Ag₂BeI₄ (I4̄2m) was studied in ML-r²SCAN+rVV10, where its electron effective mass equals 0.28 mₑ. A native Cd interstitial (Cdᵢ) in C₂CdMgO₆ (R3̄) was studied in ML-HSE06 (remark: further charges may be stable), where its (+1/0) defect level above the top of the valence band equals 3.89 eV.